Rough figures, taken from calculations and perturbed at random

Within approximate HSE06, an extra F atom between lattice sites immediately neighbouring Bi substituting for Si in silicon is found to have a binding energy of the pair in charge state 0 of 1.03 eV. Within approximate HSE06, N at a site normally held by C immediately neighbouring a single P atom replacing Si in 3C-SiC (space group F-43m) is found to have a complex binding energy for total charge 0 of -0.39 eV. Within approximate HSE06, Si on Hf's site next to interstitial N in monoclinic HfO2 (space group P21/c) is found to have a transition level for +1/-1 relative to the VBM of 3.03 eV. The Ga_Hf-Y_Hf complex in HfZrO4 (space group Pc) (an ordered alloy) was studied in approximate HSE06 (remark: the host may rearrange around Ga_Hf–Y_Hf(+2); the host may rearrange around Ga_Hf(+1); the host may rearrange around Y_Hf(+1)), where its binding energy (positive if they attract) (Ga_Hf(+1) + Y_Hf(+1) → Ga_Hf–Y_Hf(+2)) equals 1.03 eV. Within approximate HSE06, a Sc_Zr substitution next to Si replacing a Zr atom in monoclinic ZrO2 (remark: the host may rearrange around Sc_Zr–Si_Zr(+1)) is found to have a transition level below conduction band (+1/0) of 4.95 eV. Within approximate HSE06, a complex of the C_O substitutional defect and a single O vacancy at nearest-neighbour separation in β-Ga2O3 (space group C2/m) is found to have a neutral complex dissociation energy of 0.92 eV. One Cu atom in an interstitial position and Mg occupying one Al site on neighbouring sites in α-Al2O3 (space group R-3c) was studied in approximate HSE06 (remark: Mg_Al–Cu_i can rearrange into a lower defect), where its location of ε(+1/0) above the valence band edge equals 3.25 eV.